Estimated by a model fitted to DFT

Within ML-predicted HSE06, the Cd_{Hf}–W_{Hf} complex in m-HfO2 (remark: shallow levels aren't counted) is found to have a transition level above valence band (-1/-2) of 4 eV.
Within ML-HSE06, Be on Hf's site next to interstitial Cu in HfSiO4 in I41/amd (remark: shallow levels aren't counted) is found to have a transition level above valence band (0/-1) of 3.5 eV.
The Ca_{Ga}–C_{i} complex in GaN was studied in ML-predicted HSE06 (remark: shallow levels aren't counted), where its transition level above valence band (+1/0) equals 1.73 eV.
Within ML-predicted HSE06, Hf on B's site next to Sr on B's site in BN in F-43m (remark: shallow levels aren't counted) is found to have a transition level above valence band (+2/+1) of 0.62 eV.
The Al_{C}–Pt_{C} complex in C in Fd-3m, no. 227 was studied in ML-HSE06 (remark: shallow levels aren't counted), where its transition level above valence band (0/-1) equals 2.9 eV.
Within ML-predicted HSE06, the Mo_{Ga}–K_{i} complex in monoclinic Ga2O3 (remark: shallow levels aren't counted) is found to have a transition level above valence band (+4/+3) of 1.03 eV.
Ta on Al's site next to interstitial Li in alpha-Al2O3 in R-3c was studied in surrogate HSE06 (remark: shallow levels aren't counted), where its transition level above valence band (+2/+1) equals 5.23 eV.
P on Si's site next to interstitial H in alpha-quartz SiO2 in P3221 was studied in ML-predicted HSE06 (remark: shallow levels aren't counted), where its transition level above valence band (0/-2) equals 7.21 eV.
B on C's site next to Pd on Si's site in 4H-SiC in P63mc was studied in estimated HSE06 (remark: shallow levels aren't counted), where its transition level above valence band (-1/-2) equals 2.32 eV.
Within estimated HSE06, Ge on Si's site next to interstitial vanadium (V, which isn't a vacancy) in beta-Si3N4 in P63/m (remark: shallow levels aren't counted) is found to have a transition level above valence band (-2/-3) of 5.75 eV.
Within surrogate HSE06, Bi on Si's site next to interstitial Fe in diamond cubic Si in Fd-3m (remark: shallow levels aren't counted) is found to have a transition level above valence band (+2/+1) of 0.33 eV.
Within ML-predicted HSE06, interstitial N next to interstitial Ni in zinc-blende SiGe in F-43m (an ordered alloy) (remark: shallow levels aren't counted) is found to have a transition level above valence band (0/-1) of 0.57 eV.